Approximate values from a learned model for possibly hypothetical materials (not calculations)

When tetragonal Sc-Hf-Cu compound Sc3Hf5Cu4 [P4/mmm] is calculated with ML-DFT-r2SCAN, the cohesive energy (E_coh) is 5.06 eV/atom.

When Ir2HfSn [Fm-3m] is calculated with ML-DFT-r2SCAN, the Debye temperature from the mean phonon frequency is 225 K.

We ran ML-DFT-r2SCAN on MnPt9Ti2 [P4/mmm] and found that its magnetization M is 0.394 μ_B/atom.

When monoclinic Ge12Sc5Cu [C2/m] is calculated with ML-r²SCAN+rVV10, the RMS Fermi velocity is 5.93 ×10⁵ m/s.

We ran ML-DFT-r2SCAN on orthorhombic Y-Ga-Ag-Pt compound Y3GaAg4Pt [Cmcm] and found that its smallest principal plasma frequency is 2.68 eV.

When hexagonal Ca-Ti-Cu-Ir compound Ca6TiCu9Ir2 [P-6] is calculated with ML-DFT-r2SCAN, the RMS Fermi velocity is 3.46 ×10⁵ m/s.

When monoclinic calcium lead zirconium oxide (Ca2PbZrO6) [P21/c] (at T = 300 K) is calculated with ML-DFT-r2SCAN, the lattice thermal conductivity at a grain size of 100 nm is 2.58 W/m-K.

We ran ML-DFT-r2SCAN on tetragonal Nb9Ni2Sb4Pd9 [I-42m] and found that its reflectance at 550 nm is 54.3 %.